{"formula": "Hf8NS2", "sg": "C2/m", "xc": "ML-DFT-r2SCAN", "interband ε2 (0.75 eV)": 40.0}
{"formula": "Cs2US4", "sg": "I4/mmm", "xc": "ML-r²SCAN+rVV10", "electron density of states mass [m_e]": 6.7}